Note: every value here is a machine-learned estimate of the named method's result; none was calculated or measured. Some random noise has been added.

When the W_i defect at the interface between Er5Si3 (Mn5Si3 type) and Si(001) (remark: an idealized interface) is treated with surrogate r2SCAN, the interfacial segregation energy (energy at the preferred interface site, taking the semiconductor interior as zero) is -2.6 eV.
When one Cu atom in an interstitial position at the interface between Pt3Si and SiGe(110) (remark: an idealized interface) is treated with surrogate r2SCAN, the segregation energy (final minus initial energy as the dopant leaves the semiconductor interior for the best interface site) is about -2.50 eV.
We report the surrogate r2SCAN interfacial segregation energy (energy at the preferred interface site, taking the semiconductor interior as zero) for In on the Si sublattice at the interface that Si(111) forms with Gd5Si3 (remark: an idealized interface) as -1.51 eV.
For the segregation energy per dopant atom of one P atom in place of a host Si atom at the boundary between Si(111) and a film of Ni2B (relaxed from COD 1511265) (remark: an idealized interface), surrogate r2SCAN yields -0.76 eV.
[surrogate r2SCAN] The segregation energy (dopant energy at the best interface site minus that inside the semiconductor) for the Fe_i defect at the interface of Ge(001) with an overlayer of TaPd3 (remark: an idealized interface) is -1.6 eV.
Surrogate r2SCAN solute segregation energy (energy with the dopant at its preferred interface site less that with it in the semiconductor) for the Hf interstitial at the interface of CaBi2 (relaxed from COD 7226121) on Si(001) (remark: an idealized interface): -1.5 eV.
The predicted segregation energy (final minus initial energy as the dopant leaves the semiconductor interior for the best interface site) for Zn at an interstitial site at the interface of Si(111) with an overlayer of ZrGe (FeB type) (remark: an idealized interface), using surrogate r2SCAN, is -1.6 eV.
Note on C on a host lattice site at the boundary between SiGe(001) and a film of Sc5Si3 (remark: an idealized interface): best-site segregation energy (interface minus semiconductor interior) with surrogate r2SCAN is -1.43 eV.
The entry for the S interstitial at the plane of contact between In and Ge(111) (remark: an idealized interface) records the surrogate r2SCAN segregation energy (final minus initial energy as the dopant leaves the semiconductor interior for the best interface site) as -2.3 eV.
Modelling W at an interstitial site at the SiGe(110) face beneath a layer of Nb3Au2 (relaxed from COD 1510447) (remark: an idealized interface) with surrogate r2SCAN, one finds that the interfacial dopant segregation energy is -3.5 eV.
What does surrogate r2SCAN give for the segregation energy (negative when the best interface site is more stable than a site inside the semiconductor) of Ge at a site normally held by Si at the junction of Ga and Si(110) (remark: an idealized interface)? about 0.1 eV.
Surrogate r2SCAN puts the dopant segregation energy (positive if the dopant prefers the semiconductor interior to every interface site) for an extra H atom between lattice sites at the interface of CoSi2 on Ge(110) (remark: an idealized interface) at -1.2 eV.
Surrogate r2SCAN | the Al interstitial at the interface between Yb3Ge5 and Ge(111) (remark: an idealized interface) | segregation energy | about -2.19 eV
[surrogate r2SCAN] The energy of segregation (dopant at the optimal interface site minus dopant in the semiconductor) for H at an interstitial site located at the Ge(110)/ScSi boundary (remark: an idealized interface) is -2.0 eV.
